Machine-learning estimates, not calculations

We ran ML-estimated HSE06 on the Ca_Al substitutional defect paired with the Hf-on-Al substitution at nearest-neighbour distance in theta-Al2O3 (remark: shallow levels aren't counted) and found that its position of the +1/0 level above the VBM is 0.49 eV.
When the S_O substitutional defect with the As-on-O substitution as its nearest neighbour in β-Ga2O3 is calculated with estimated HSE06, the binding energy (attraction positive) for As_O(+3) + S_O(0) → As_O–S_O(+3) is 0.71 eV.
When Lu on Ge's site next to interstitial F in alpha-Ge is calculated with ML-HSE06 (remark: shallow levels aren't counted), the 0/-2 level, VBM-referenced is 0.53 eV.
We ran ML-predicted r2SCAN on vacancy-mediated carbon diffusion in Ti (P63/mmc) (hcp, on Ti's site, paired with a vacancy of Ti) and found that its rate-limiting migration barrier is 1.44 eV.
When the Ti_Ga-Y_Ga complex in wurtzite GaN is calculated with estimated HSE06, the binding energy for E_F pinned at the conduction band's bottom is 0.14 eV.
We ran ML-estimated HSE06 on a single Sb atom replacing Al adjacent to a single As atom replacing Al in wurtzite AlN and found that its binding energy (positive if they attract) (As_Al(-2) + Sb_Al(0) → As_Al–Sb_Al(-2)) is 1.11 eV.
When the Al-on-Si substitution in the first coordination shell of the Zr_Si substitutional defect in 4H-SiC is calculated with ML-estimated HSE06, the binding energy at E_F = the valence band's top is -0.12 eV.
When a nearest-neighbor pair of a sodium atom occupying a titanium site and chlorine at an oxygen site in rutile TiO2 (P42/mnm) is calculated with ML-predicted HSE06, the reaction energy gain for Cl_O(+1) + Na_Ti(-3) → Cl_O–Na_Ti(-2) is 0.42 eV.
When mobile interstitial Si with charge +2 in In2O3 (bixbyite) is calculated with ML-predicted r2SCAN, the energy barrier for diffusion (excluding formation) is 1.65 eV.
We ran surrogate HSE06 on a nearest-neighbor pair of P at an In site and In replacing an As atom in CuAu-I ordered InGaAs2 (P-4m2) (an ordered alloy) (remark: shallow levels aren't counted) and found that its (+1/0) level measured from the valence band maximum is 0.08 eV.
When As on the O site paired with a O vacancy [+1] in SnO2 (P42/mnm) (rutile) is calculated with ML-r2SCAN, the migration energy is 2.5 eV.
When Hf substituting for Ga paired with a Mg atom occupying a Ga site in zinc-blende GaAs is calculated with ML-predicted HSE06, the stabilization energy of the pair in Hf_Ga(+1) + Mg_Ga(-1) → Hf_Ga–Mg_Ga(0) is 0.31 eV.
We ran surrogate r2SCAN on Sc migration by the interstitial mechanism in HfO2 (Pca21) (polar orthorhombic, charge +3) and found that its migration enthalpy is 2.46 eV.
When a complex of the C interstitial and the Ga-on-O substitution at nearest-neighbour separation in wurtzite ZnO is calculated with ML-estimated HSE06 (remark: shallow levels aren't counted), the thermodynamic +3/+1 level above the valence band is 0.77 eV.
When interstitial O beside an extra, interstitial Co atom in silicon is calculated with ML-predicted HSE06, the defect-pair binding energy for Co_i(+1) + O_i(0) → Co_i–O_i(+1) is 0.41 eV.
We ran ML-predicted HSE06 on a N_O substitution paired with Nb substituting for Mg in rock-salt MgO and found that its binding energy (positive if they attract) (N_O(-1) + Nb_Mg(0) → N_O–Nb_Mg(-1)) is 0.51 eV.